Surrogate-model predictions (not first-principles results):

ML-r2SCAN+rVV10 with HSE06 band edges predicts that SiSe2(110) [Ibam] on CdS(100) [F-43m] has a ΔEv (SiSe2 relative to CdS) of -0.62 eV.
ML-r2SCAN+rVV10 with HSE06 band edges predicts that AgCl(100) [Fm-3m] on Sr3Sn2O7(100) [Cmcm] has a ΔEv (AgCl relative to Sr3Sn2O7) of 1.23 eV.
ML-r2SCAN+rVV10 with HSE06 band edges predicts that SrSiO3(10-1) [C2/c] on WSe2(0001) [P63/mmc] has a ΔEv (SrSiO3 relative to WSe2) of -3.07 eV.
ML-r2SCAN+rVV10 with HSE06 band edges gives NaCl(100) [Fm-3m] on RbTmS2(10-11) [R-3m] (remark: 4f levels left out) a ΔEv (NaCl relative to RbTmS2) of -2.26 eV.
ML-r2SCAN+rVV10 with HSE06 band edges gives BN(0001) [P63/mmc] on SrAl4O7(110) [C2/c] a ΔEv (BN relative to SrAl4O7) of 0.41 eV.
ML-r2SCAN+rVV10 with HSE06 band edges predicts that R-3m TlBiS2(10-14) on R-3m GeSb2Te4(0001) has a ΔEv (TlBiS2 relative to GeSb2Te4) of -0.01 eV.
ML-r2SCAN+rVV10 with HSE06 band edges gives CaSnO3(01-12) [R-3] on MoSe2(0001) [P63/mmc] a ΔEv (CaSnO3 relative to MoSe2) of -1.70 eV.
ML-r2SCAN+rVV10 with HSE06 band edges gives Pnnm CaCl2(010) on Fm-3m SrF2(110) a ΔEv (CaCl2 relative to SrF2) of 2.46 eV.
ML-r2SCAN+rVV10 with HSE06 band edges gives BiOI(001) [P4/nmm] on Bi2MoO6(110) [Pca21] a ΔEv (BiOI relative to Bi2MoO6) of -0.20 eV.
ML-r2SCAN+rVV10 with HSE06 band edges gives I41/a CaWO4(001) on R-3m CsICl2(12-32) a ΔEv (CaWO4 relative to CsICl2) of -1.56 eV.
ML-r2SCAN+rVV10 with HSE06 band edges gives TlF(001) [Pbcm] on SrF2(111) [Fm-3m] a ΔEv (TlF relative to SrF2) of 3.12 eV.
ML-r2SCAN+rVV10 with HSE06 band edges gives P4/nmm SmSF(001) on C2/m As2Te3(001) (remark: 4f levels left out) a ΔEv (SmSF relative to As2Te3) of -1.86 eV.
ML-r2SCAN+rVV10 with HSE06 band edges gives TbNiSb(110) [F-43m] on CaO(100) [Fm-3m] (remark: 4f levels left out) a ΔEv (TbNiSb relative to CaO) of 3.38 eV.
ML-r2SCAN+rVV10 with HSE06 band edges gives NiWO4(120) [P2/c] on La2TiO5(001) [Pnma] a ΔEv (NiWO4 relative to La2TiO5) of 0.14 eV.
ML-r2SCAN+rVV10 with HSE06 band edges gives Cu2CdSiSe4(110) [Pmn21] on TaON(100) [P21/c] a ΔEv (Cu2CdSiSe4 relative to TaON) of 2.10 eV.
ML-r2SCAN+rVV10 with HSE06 band edges predicts that Ag2SO4(111) [Fddd] on WSe2(0001) [P63/mmc] has a ΔEv (Ag2SO4 relative to WSe2) of -0.68 eV.
ML-r2SCAN+rVV10 with HSE06 band edges predicts that Fm-3m Li2S(110) on Pnna GeAsSe(001) has a ΔEv (Li2S relative to GeAsSe) of 0.11 eV.
ML-r2SCAN+rVV10 with HSE06 band edges predicts that MgF2(100) [P42/mnm] on AlGaAs2(100) [P-4m2] [zincblende (110)] has a ΔEv (MgF2 relative to AlGaAs2) of -6.75 eV.
ML-r2SCAN+rVV10 with HSE06 band edges gives P-1 HfZrO4(101) [baddeleyite (-101)] on Fm-3m MgO(100) a ΔEv (HfZrO4 relative to MgO) of 0.04 eV.
ML-r2SCAN+rVV10 with HSE06 band edges gives Ba3P4(010) [Fdd2] on Si(110) [Fd-3m], lattice match 2 a ΔEv (Ba3P4 relative to Si) of -0.07 eV.
ML-r2SCAN+rVV10 with HSE06 band edges predicts that MgCO3(10-14) [R-3c] on Mg2Si(110) [Fm-3m] has a ΔEv (MgCO3 relative to Mg2Si) of -5.11 eV.
ML-r2SCAN+rVV10 with HSE06 band edges gives CuAlS2(110) [I-42d] on KDyS2(10-14) [R-3m] (remark: 4f levels left out) a ΔEv (CuAlS2 relative to KDyS2) of 0.67 eV.
ML-r2SCAN+rVV10 with HSE06 band edges gives P42/mnm MgSb2O6(001) on P63/mmc MoSe2(0001) a ΔEv (MgSb2O6 relative to MoSe2) of -1.85 eV.
ML-r2SCAN+rVV10 with HSE06 band edges gives Cmc21 Ca3Ti2O7(100) on Pnma Ca2SiO4(100) a ΔEv (Ca3Ti2O7 relative to Ca2SiO4) of 0.75 eV.